Estimates for ideal, clean interfaces

compound; functional; work of separation [J/m²]
LaGa2(0001) [P6/mmm]/Ni3P(110) [I-4]; ML-r2SCAN+rVV10; 2.66